{"formula": "triclinic Y₂LuMn₃GaBi₉O₂₄", "sg": "P1̄, no. 2", "xc": "ML-r²SCAN+U", "maximum phonon wavenumber [1/cm]": 708}
{"formula": "KLaZnSe3", "sg": "Cmcm", "xc": "ML-r²SCAN+rVV10", "CB1–CB2 separation [eV]": 0.3}